Estimated by a model fitted to DFT

| Crystal | Functional | Remark | Work of separation [J/m²] |
|---|---|---|---|
| AlInAs$_{2}$(112) [zincblende (110)]/Na$_{2}$S$_{5}$(110) junction | ML-estimated r²SCAN+rVV10 | - | 0.5 |
| LaSeF(0001)/Rb$_{2}$PtS$_{2}$(011) junction | ML-estimated r²SCAN+rVV10 | - | 0.6 |
| ZrTe$_{3}$(001)/cubic ZrO$_{2}$(110) junction | ML-estimated r²SCAN+rVV10 | this method failed a lab check: work of separation | 0.5 |
| YMg(110)/Ti$_{5}$Al$_{2}$C$_{3}$(0001) junction | ML-estimated r²SCAN+rVV10 | - | 2.8 |
| Nb$_{5}$Te$_{4}$(110)/Mo$_{2}$B(211) junction | ML-estimated r²SCAN+rVV10 | - | 2.1 |
| SrCaGe(100)/Cu$_{2}$ZnGeSe$_{4}$(101) junction | ML-estimated r²SCAN+rVV10 | - | 1.7 |
| ScAl$_{3}$(110)/CaSe(100) junction | ML-estimated r²SCAN+rVV10 | this method failed a lab check: work of separation | 0.6 |
| ZrGe(001)/Be(10$\bar{1}$0) junction | ML-estimated r²SCAN+rVV10 | - | 2.5 |
| CoPt(100)/YGa$_{2}$(10$\bar{1}$1) junction | ML-estimated r²SCAN+rVV10 | - | 3.5 |
| cubic HfO$_{2}$(110)/Nd$_{2}$O$_{2}$S(0001) junction | ML-estimated r²SCAN+rVV10 | - | 1.7 |
| CoAl(110) on Sr-ended SrZrO3(101) (orthorhombic perovskite structure) | ML-estimated r²SCAN+rVV10 | this method failed a lab check: a work of adhesion's change between two substrates | 1.2 |
| Fd-3m ZnAl2O4(110) on Pnma GdScO3(100) | ML-estimated r²SCAN+rVV10 | - | 3.3 |
| Cmcm LaRh(001) on Pnma TiB(001) | ML-estimated r²SCAN+rVV10 | - | 3.1 |
| C2/m Ni3Sn4(100) on Pm-3m NdB6(111) | ML-estimated r²SCAN+rVV10 | - | 2.1 |
| IrF$_{3}$(10$\bar{1}$4)/RuIn$_{3}$(101) junction | ML-estimated r²SCAN+rVV10 | - | 3.2 |
| O-ended PtCoO$_{2}$(01$\bar{1}$1) with a Cu(001) overlayer | ML-estimated r²SCAN+rVV10 | this method has passed no lab check, and failed one on pairs that react | 2.2 |
| hexagonal Co(0001)/CuAl(001) junction | ML-estimated r²SCAN+rVV10 | - | 3.4 |
| SrPd$_{5}$(10$\bar{1}$0)/ThNi$_{2}$(0001) junction | ML-estimated r²SCAN+rVV10 | - | 4.1 |
| TiO$_{2}$(100) [P4$_{2}$/mnm]/Hf$_{2}$N$_{2}$S(01$\bar{1}$1) junction | ML-estimated r²SCAN+rVV10 | - | 0.9 |
| triclinic HfZrO$_{4}$(101) [baddeleyite (-101)]/BaMg$_{2}$P$_{2}$(10$\bar{1}$1) junction | ML-estimated r²SCAN+rVV10 | - | 1.3 |
| GaN(11$\bar{2}$0) with an Os(0001) overlayer | ML-estimated r²SCAN+rVV10 | this method failed its lab check | 2.6 |
| Cu(111)/SrPd$_{2}$(111) junction | ML-estimated r²SCAN+rVV10 | - | 2.1 |
| fcc Co(110)/Sn$_{2}$S$_{3}$(001) junction | ML-estimated r²SCAN+rVV10 | this method failed a lab check: work of separation | 2.1 |
| ZrC(100)/NdS(100) junction | ML-estimated r²SCAN+rVV10 | - | 1.2 |
| LuRh$_{2}$(110)/Bi$_{2}$Sn$_{2}$O$_{7}$(110) junction | ML-estimated r²SCAN+rVV10 | this method failed a lab check: work of separation | 2.6 |
| TlF(100)/HfO$_{2}$(010) [Pbca] junction | ML-estimated r²SCAN+rVV10 | - | 0.6 |
| ZnTiO$_{3}$(10$\bar{1}$4) with a Ba(110) overlayer | ML-estimated r²SCAN+rVV10 | this method failed a lab check: a work of adhesion's change between two substrates | 1.5 |
| ScPd$_{3}$(100)/LiF(100) junction | ML-estimated r²SCAN+rVV10 | this method failed a lab check: work of separation | 0.9 |
| Al$_{2}$Ge$_{2}$O$_{7}$(110)/CuGaS$_{2}$(103) junction | ML-estimated r²SCAN+rVV10 | - | 1 |
| Ta$_{2}$Si(211)/CoSi(100) junction | ML-estimated r²SCAN+rVV10 | - | 3.9 |
| Fm-3m InTe(100) on Pnnm PtGe2(101) | ML-estimated r²SCAN+rVV10 | - | 1.4 |
| Ca(111)/Hf$_{2}$S(0001) junction | ML-estimated r²SCAN+rVV10 | - | 2.6 |